Calculated results with some random noise added

4H-SiC, nearest-neighbor pair of an O interstitial and Cl replacing a C atom
functional: approximate HSE06
+1/0 transition level relative to the CBM (downward): 0.27 eV

cubic ZnTe, P_Te substitution next to P on the Te site
functional: approximate HSE06
binding energy evaluated at the valence band's top: 0.31 eV

α-Al2O3, Zr at a site normally held by Al next to a single Zr atom replacing Al
functional: approximate HSE06
binding energy associated with Zr_Al(0) + Zr_Al(0) → Zr_Al–Zr_Al(0): 1.37 eV

polar orthorhombic HfO2 (Pca21), complex of Ti at a Hf site and Zr at a Hf site
functional: approximate HSE06
energy lowering upon pairing, Ti_Hf(+1) + Zr_Hf(0) → Ti_Hf–Zr_Hf(+1): 0.07 eV

Hf0.5Zr0.5O2 in hafnia's polar orthorhombic form, with Hf and Zr in alternate (001) planes, W on Hf's site
functional: approximate HSE06
thermodynamic 0/-1 level above the valence band: 5.01 eV

zircon-type HfSiO4, F_O-Si_Hf complex
functional: approximate HSE06
remark: F_O–Si_Hf(-5) can rearrange into a lower defect; some electrons of F_O–Si_Hf(-5) may be the host's own; F_O–Si_Hf(-5) may not be converged; the host may rearrange around F_O(-1)
pair binding energy at total charge -5: -0.41 eV

YF3 (Pnma), Al interstitial in charge state +1, orthorhombic
functional: approximate HSE06
energy barrier for diffusion (excluding formation) (along [0 1 0]): 1.28 eV

wurtzite GaN (P63mc), Be at an interstitial site and substitutional Mn on the Ga site side by side
functional: approximate HSE06
binding energy (positive if they attract) (between neutral defects): 3.37 eV